Surrogate-model predictions

| crystal | space group | system | functional | E_bind for B(Al)^+ + C(Al)^2+ ⇌ (B(Al)-C(Al))^3+ (positive if bound) [eV] |
|---|---|---|---|---|
| alpha-Al2O3 | R-3c | B on Al's site next to C on Al's site | ML-estimated HSE06 | 0.73 |